Estimated by a model fitted to DFT

baddeleyite-type HfO2, interstitial Li next to interstitial N
functional: ML-estimated HSE06
remark: shallow levels aren't counted
ε(0/-2) referenced to the valence band edge: 3.43 eV

wurtzite AlN, Zn at a site normally held by Al immediately neighbouring As on the N sublattice
functional: estimated HSE06
remark: shallow levels aren't counted
+1/0 level relative to the VBM: 1.41 eV

HfZrO4 [Pc], Ti atom occupying a Zr site beside C on the Hf site, an ordered alloy
functional: ML-HSE06
remark: shallow levels aren't counted
transition level above valence band (0/-1): 3.91 eV

wurtzite BeO [P63mc], first-neighbour pair formed by a single Li interstitial and Re at a site normally held by Be
functional: ML-estimated HSE06
remark: shallow levels aren't counted
ε(-1/-2) − E_V: 8 eV

hexagonal La2O3, Si on the La site beside As on the La site
functional: ML-predicted HSE06
remark: shallow levels aren't counted
+3/+1 ionization level above the VBM: 2.53 eV

α-Al2O3, Fe_Al-Na_i complex
functional: ML-HSE06
remark: shallow levels aren't counted
transition level above valence band (+1/0): 3.59 eV

rutile TiO2 [P42/mnm], Be_i-F_i complex
functional: ML-HSE06
remark: shallow levels aren't counted
ε(+1/0) − E_V: 3.09 eV

wurtzite GaN [P63mc], one S atom in place of a host N atom adjacent to F at an interstitial site
functional: estimated HSE06
remark: shallow levels aren't counted
location of ε(+2/0) above the valence band edge: 0.26 eV

bixbyite Y2O3, complex of molybdenum on the yttrium site and interstitial hydrogen
functional: ML-predicted HSE06
remark: shallow levels aren't counted
ε(+2/0) referenced to the valence band edge: 3.12 eV

zinc-blende GaP [F-43m], Fe on Ga's site next to interstitial Cl
functional: ML-HSE06
remark: shallow levels aren't counted
transition level above valence band (+1/0): 0.35 eV

C [Fd-3m], Cr interstitial paired with substitutional Sn on the C site at nearest-neighbour distance
functional: ML-estimated HSE06
remark: shallow levels aren't counted
transition level above valence band (+2/+1): 1.73 eV

α-quartz SiO2, Ag atom occupying a Si site next to substitutional As on the Si sublattice
functional: ML-predicted HSE06
remark: shallow levels aren't counted
transition level above valence band (0/-1): 2.45 eV